Estimates, from a fitted model

For each compound: ML-estimated bulk modulus [GPa]; ML-estimated Debye temperature [K]; ML-estimated formation enthalpy per atom [eV per atom]; ML-estimated thermal conductivity k [W/m·K]
DyCr2 87, 267, 0.08, 4.64
Fe0.13SeZn0.87 60, 261, -0.79, 3.70
Ba2O 15.9, 124, -1.90, 5.4
Ba3HNbO6 72, 287, -2.88, 1.03
TaSO (Pnma, orthorhombic) 101, 295, -1.98, 5.5
Ni0.4Pd0.6Se2 58, 235, -0.32, 4.91
Zr0.73Sc0.27F3.5 69, 438, -4.06, 3.22
S0.98Cl0.02N 9.5, 199, 0.59, 3.89